formula; symmetry; method; remark; predicted offset of the absorption onset above the band gap [eV]
PtNiWO₆; P3̄1c, #163; ML-r2SCAN shifted to the HSE06 gap; -; 0.113
Ba2Pr3NbH4Cl2O10; P21/m; ML-r2SCAN shifted to the HSE06 gap; 4f levels left out; 0.237
Tl4V4Ru3PtO24; P312; ML-r2SCAN shifted to the HSE06 gap; -; 0.105
Cd₂MnO₃; Cc, #9; ML-r2SCAN+U shifted to the HSE06 gap; -; 0.038